These calculated values have been blurred a little, so none is exact

approximate HSE06 run on silicon, complex of Au substituting for Si and a Te_Si substitution finished: ε(+1/0) above the valence band maximum = 0.2 eV
approximate HSE06 run on SiC [P63mc], Te_Si–V_Si complex in charge state +1, 4H, unpaired electrons: 1 finished: migration barrier (within the (0 0 1) plane) = 6.1 eV